Estimates for ideal, clean interfaces

ML-r2SCAN+rVV10 predicts that V8N(100) deposited on TaSe3(001) has an interface separation energy of 3.12 J/m².

ML-r2SCAN+rVV10 predicts that ZrTe2(0001) deposited on PtSb(10-11) has an interface separation energy of 0.9 J/m².